This document contains no calculations or measurements, only machine-learned estimates of what each named method would give. Some random noise has been added.

The incremental binding energy (separate cluster and interstitial minus the combined complex, all neutral) for a single Pt interstitial attached to the vacancy-dopant cluster C4V in Ge (Fd-3m), according to estimated HSE06, is 1.81 eV.
For Cu(111) in contact with C40-type TaSi2(0001) across an interface containing 14.0 C atoms per square nanometre (remark: not checked against measurements), the relaxed separation work at the estimated r2SCAN level of theory is about 2.0 J/m2.
This section concerns an extra C atom between lattice sites bound to a vacancy with four Mg on neighbouring lattice sites in Si, whose neutral-interstitial binding energy in estimated HSE06 is 2.07 eV.
For In(101) bonded to δ-MoN-type MoN(0001) with N at a coverage of 1.00 ML in between (remark: not checked against measurements), we find the estimated r2SCAN relaxed work of adhesion to be about 0.48 J/m2.
